Surrogate-model predictions

Compound, Case, Functional, Remark, Result
monoclinic HfO₂, substitutional Br impurity at the O site adjacent to a substitutional Lu impurity at the Hf site, ML-estimated DFT-HSE06, shallow levels aren't counted, (+4/+2) thermodynamic transition level below the conduction band edge 5.47 eV
wurtzite GaN, interstitial Cr atom adjacent to an interstitial vanadium atom, ML-DFT-HSE06, shallow levels aren't counted, (+5/+4) thermodynamic transition level below the conduction band edge 2.69 eV
4H-SiC, substitutional P impurity at the C site adjacent to a vacancy on the Si sublattice, estimated DFT-HSE06, shallow levels aren't counted, (0/-1) thermodynamic transition level below the conduction band edge 1.4 eV
zinc blende GaAs, antisite As on the Ga sublattice adjacent to a substitutional In impurity at the Ga site, estimated DFT-HSE06, shallow levels aren't counted, (+2/+1) thermodynamic transition level below the conduction band edge 0.89 eV